Neural-network predictions for known or invented materials

ML-r²SCAN run on Nb3SiGe3Mo2C (No. 1) finished: vibrational free energy (600 K) = -102 meV/atom
ML-r²SCAN run on CaRu intermetallic (No. 62) finished: vibrational free energy (600 K) = -178 meV/atom
ML-r²SCAN+U run on tin gallium fluoride (SnGaF5) (No. 15) finished: vibrational free energy (600 K) = -110 meV/atom
ML-r²SCAN+U run on GaHfBO5 (P-1) finished: vibrational free energy (600 K) = -3 meV/atom